Estimated by a model fitted to DFT

[estimated r²SCAN+rVV10] PtCoO2(01-12)/copper dialuminide (110) interface: W_sep = 2.87 J m-2